Estimated by a model fitted to DFT

| Compound | Space group | System | Theory | Result |
|---|---|---|---|---|
| β-Ga2O3 | C2/m | nearest-neighbour pair of Ti at a site normally held by Ga and Ta substituting for Ga | ML-HSE06 | binding energy (positive if they attract) (Ta_Ga(0) + Ti_Ga(0) → Ta_Ga–Ti_Ga(0)) 0.08 eV |
| bulk hexagonal BN | - | Sn_B substitutional defect with the O-on-N substitution as its nearest neighbour | ML-HSE06 | pair binding energy (O_N(+1) + Sn_B(-1) → O_N–Sn_B(0)) 3.28 eV |
| monoclinic HfO2 | - | first-neighbour pair formed by an interstitial Li atom and one Cu atom in an interstitial position | ML-predicted HSE06 | pair binding energy (Cu_i(+2) + Li_i(+1) → Cu_i–Li_i(+3)) -0.28 eV |
| α-quartz SiO2 | - | vacant Si site paired with a K_i interstitial | estimated HSE06 | fixed-charge binding energy (q = +1) 1.13 eV |
| wurtzite GaN | - | Mg_Ga-H_i pair | ML-predicted HSE06 | complex binding energy for total charge 0 1.12 eV |
| germanium | - | Bi_Ge-Te_Ge pair | ML-estimated HSE06 | complex binding energy with E_F at the conduction band's bottom 0.33 eV |
| corundum (Al2O3) | - | Be on Al's site next to S on O's site | ML-estimated HSE06 | binding energy (positive if they attract) (between neutral defects) 1.91 eV |
| 3C-SiC | F-43m | Pt on Si's site next to Sr on Si's site | ML-HSE06 | stabilization energy of the pair in Pt_Si(0) + Sr_Si(0) → Pt_Si–Sr_Si(0) 0.75 eV |